Estimated by a model fitted to DFT

Within ML-predicted DFT-HSE06, Nb on Hf's site next to Ta on Hf's site in HfSiO4 (space group I41/amd) is found to have a binding energy (energy released on pairing) for Nb<sub>Hf</sub>′ + Ta<sub>Hf</sub>′′′′ ⇌ (Nb<sub>Hf</sub>-Ta<sub>Hf</sub>)′′′′′ of -0.66 eV.
Within surrogate DFT-HSE06, N on O's site next to a vacancy of Hf in HfO2 (space group Pca21) is found to have a binding energy (energy released on pairing) for neutral defects of 4.45 eV.
A vanadium interstitial paired with a silicon-on-aluminum substitution in sapphire (Al<sub>2</sub>O<sub>3</sub>) was studied in estimated DFT-HSE06, where its binding energy (energy released on pairing) for Si<sub>Al</sub>′ + vanadium<sub>i</sub>′ ⇌ (Si<sub>Al</sub>-vanadium<sub>i</sub>)′′ equals 2.49 eV.
Within estimated DFT-HSE06, the Ta<sub>Al</sub>–C<sub>Al</sub> pair in rhombohedral AlLaO<sub>3</sub> is found to have a binding energy (energy released on pairing) for Fermi energy at the valence band edge of -0.49 eV.
Within ML-predicted DFT-HSE06, As on La's site next to Nb on La's site in hexagonal La2O3 (space group P-3m1) is found to have a binding energy (energy released on pairing) for As<sub>La</sub><sup>••</sup> + Nb<sub>La</sub><sup>••</sup> ⇌ (As<sub>La</sub>-Nb<sub>La</sub>)<sup>••••</sup> of 0.32 eV.
Within surrogate DFT-HSE06, Be on Ge's site next to Cd on Si's site in zinc-blende SiGe (space group F-43m) (an ordered alloy) is found to have a binding energy (energy released on pairing) for Be<sub>Ge</sub>′′ + Cd<sub>Si</sub>′ ⇌ (Be<sub>Ge</sub>-Cd<sub>Si</sub>)′′′ of -0.43 eV.
The Zn<sub>In</sub>–P<sub>O</sub> pair in bixbyite In<sub>2</sub>O<sub>3</sub> (space group No. 206) was studied in surrogate DFT-HSE06, where its binding energy (energy released on pairing) for P<sub>O</sub><sup>•••••</sup> + Zn<sub>In</sub>′ ⇌ (P<sub>O</sub>-Zn<sub>In</sub>)<sup>••••</sup> equals 3.33 eV.
The Nb<sub>In</sub>–La<sub>In</sub> pair in ZnGaInO<sub>4</sub> (space group No. 10) (long-range-ordered alloy) was studied in ML-estimated DFT-HSE06, where its binding energy (energy released on pairing) for neutral defects equals 0.19 eV.